# Learned estimates of DFT results for known or invented materials (not simulated directly)

According to ML-DFT (r2SCAN), Mg2ZrCo [Fm-3m] has a reflectivity (450 nm) of 54.9 %.
According to ML-DFT (r2SCAN), Cu2ZrSe4 [I-42m] has a reflectivity (450 nm) of 26.0 %.
At the ML-DFT (r2SCAN) level, V4Mn3Ga [Cm] shows a reflectivity (450 nm) of 52.3 %.
According to ML-DFT (r2SCAN), AcPd2Tl [Pmma] has a reflectivity (450 nm) of 48.1 %.
According to ML-DFT (r2SCAN), MoLi4Se4 [C2/m] has a reflectivity (450 nm) of 21.6 %.
At the ML-DFT (r2SCAN) level, Y3Sc9Cu6Ni2Pt4 [C2/m] shows a reflectivity (450 nm) of 44.1 %.
According to ML-DFT (r2SCAN), Y3SnN [Pm-3m] has a reflectivity (450 nm) of 34.0 %.
According to ML-DFT (r2SCAN), Pd8Y2S [Immm] has a reflectivity (450 nm) of 47.7 %.